These calculated values have been blurred a little, so none is exact

Within approximate DFT (r2SCAN), Li interstitial migration in HfO2 (space group P21/c, #14) (monoclinic, singly positive) is found to have a barrier to migration along the (1 0 0) plane of 1.32 eV.
Within approximate hybrid DFT (HSE06), a vacancy–O defect pair (V_Si–O_C) in 4H-SiC (space group P63mc, #186) (remark: v_Si can rearrange into a lower defect) is found to have a complex binding energy (energy released on pairing) for O_C^•• + V_Si′ → (O_C-V_Si)^• of 3.82 eV.
Within approximate hybrid DFT (HSE06), a Zr–F defect pair (Zr_Y–F_O) in cubic Y2O3 (space group Ia-3, #206) is found to have a (+1/0) CTL above the VBM of 5.09 eV.
A vacancy–C defect pair (V_N–C_Ga) in hexagonal GaN was studied in approximate hybrid DFT (HSE06) (remark: C_Ga–v_N can rearrange into a lower defect), where its (+1/0) CTL above the VBM equals 3.29 eV.